Task: estimate the ML-r²SCAN result for Ca2HfSiO6 (space group P21/c).
Answer: enthalpy of formation -3.41 eV per atom

Q: What does ML-HSE06 give for the (102) MoZn₅MgO₉ surface (space group I4̄) (from the bulk band edges)?
A: The valence band maximum below the vacuum level is 7.57 eV.

Q: What does ML-r²SCAN give for one lithium and one nitrogen atom with their lattice sites swapped in C₂H₄LiN₅O₆ (space group C2/c) (charge: 0)?
A: The formation energy of a close antisite pair is 1.72 eV.

Task: estimate the ML-r²SCAN result for caesium azide (space group I4/mcm) (remark: without LO-TO splitting).
Answer: ω_max(Γ) 2160 cm^-1

Task: estimate the ML-r²SCAN result for the (100) Ru₄TaRh₃ surface (space group I4/mmm).
Answer: electron work function 4.73 eV

Q: What does ML-r2SCAN+rVV10 give for a neutral vacant sulfur site (Va(S)) in Sc₄SiS₈ (space group F4̄3m) (S-rich)?
A: The formation enthalpy is 2.43 eV.

Task: estimate the ML-r2SCAN with HSE06 band edges result for Cu on Bi's site in Cu2BiGaSe4 (space group I-4) (remark: further charges may be stable).
Answer: (0/-) charge transition level above the VBM 0.16 eV

Task: estimate the ML-r²SCAN result for KLi₈Al₆Si₆MoO₂₆ (space group Pc) (calculated at 300 K).
Answer: kL (no isotope scattering) 5.5 W/mK

Q: What does ML-r²SCAN give for SiAgGe2B5C5 (space group P-1)?
A: The average linear thermal expansion coefficient at 300 K is 3.8 ×10⁻⁶ K⁻¹.

Task: estimate the ML-r²SCAN result for Zr6NiTe2 (space group P-62m).
Answer: incompressibility 121 GPa

Q: What does ML-r²SCAN give for IrTi₆P₂ (space group P6̄2m)?
A: The shear modulus G is 87 GPa.

Task: estimate the ML-r²SCAN result for V₂₄ScBi₇O₇₂ (space group C2).
Answer: enthalpy of formation -2.35 eV per atom

Task: estimate the ML-HSE06 result for Cd₂MgTe₃ (space group Cmc2₁).
Answer: predicted band gap 2.20 eV

Task: estimate the ML-r2SCANh result for RuMg₂RaH₈ (space group P4₂/mmc).
Answer: static dielectric constant 11.6

Task: estimate the ML-r2SCAN+rVV10 result for F-43m ZnTe(100) on P-3m1 SnSe2(0001) (remark: this method failed a lab check).
Answer: ideal work of separation 0.33 J m-2

Task: estimate the ML-HSE06 result for Y₄C₂SBrCl (space group P6₃mc).
Answer: predicted band gap 1.07 eV

Q: What does ML-r²SCAN give for one tungsten and one vanadium atom with their lattice sites swapped in W₂Mo₆CoV₁₂ (space group R3̄m) (charge: 0)?
A: The formation energy of a close antisite pair is -0.11 eV.

Task: estimate the ML-r2SCAN+rVV10 with HSE06 band edges result for FeAs₂(101) covered by MoP(0001) (remark: this method failed a lab check).
Answer: Schottky barrier height for electrons 0.65 eV

Q: What does ML-r²SCAN give for Ti₂CrK₂S₆ (space group C2/c)?
A: The conduction-band effective mass is 2.07 mₑ.

Q: What does ML-r2SCAN+rVV10 with HSE06 band edges give for Ag(001) in contact with berlinite-structured GaPO₄(011̄2)?
A: The Schottky barrier height for electrons is 2.44 eV.

Q: What does ML-r2SCAN+rVV10 with HSE06 band edges give for Nb(110) in contact with litharge-structured SnO(001)?
A: The Schottky barrier height for electrons is -0.16 eV.

Task: estimate the ML-r2SCAN+rVV10 result for the (001) TlSeBr surface (space group Pmmn).
Answer: valence band maximum below the vacuum level 6.28 eV

Q: What does ML-DD-r2SCANH with spin-orbit coupling give for cesium tetrabromopalladate (space group P4/mmm)?
A: The predicted band gap is 4.45 eV.

Q: What does ML-r2SCAN+rVV10 give for PdSr₄Se₃ (space group R3̄m) (calculated at 300 K)?
A: The kL (no isotope scattering) is 4.0 W/mK.

Q: What does ML-PBE0 give for TcErO₅ (space group I4̄) (remark: without LO-TO splitting)?
A: The ω_max(Γ) is 987 cm^-1.

Task: estimate the ML-r²SCAN result for La at infinite dilution in elemental tin (space group I4₁/amd).
Answer: heat of solution with respect to the pure elemental solute -1.61 eV

Task: estimate the ML-HSE06 + SOC result for the AlAs₀.₅₆₂₅Sb₀.₄₃₇₅/Al₀.₀₆₂₅Ga₀.₉₃₇₅As₀.₃₁₂₅Sb₀.₆₈₇₅ heterojunction, coherently strained to (001)-oriented In₀.₂₅Al₀.₇₅As (remark: this method failed a lab check).
Answer: barrier height for holes going from AlAs₀.₅₆₂₅Sb₀.₄₃₇₅ to Al₀.₀₆₂₅Ga₀.₉₃₇₅As₀.₃₁₂₅Sb₀.₆₈₇₅ -0.71 eV

Task: estimate the ML-r²SCAN result for one magnesium and one zinc atom with their lattice sites swapped in MgZn₃S₄ (space group I4̄2m) (charge: 0).
Answer: formation energy of a close antisite pair -0.02 eV

Task: estimate the ML-HSE06 result for Pa3Ti3Mn3Co4O24 (space group C2/c).
Answer: predicted band gap 2.50 eV

Q: What does ML-r2SCAN+rVV10 give for the (510) Sn₅Te₆ surface (space group C2/m)?
A: The surface energy is 0.34 J m-2.

Q: What does ML-r2SCAN+U+rVV10 give for the (001) MnCr₂TeMoO₉ surface (space group P1̄) (from the bulk band edges)?
A: The valence band maximum below the vacuum level is 6.05 eV.

Task: estimate the ML-r²SCAN result for a-SiO₂/(Ra,Y)Ox/a-HfO₂ (Ra:Y = 75:25 in the interlayer) (remark: a learned potential made the glass; this method failed a lab check; the HfO2 is largely crystalline).
Answer: ΔVth -0.968 V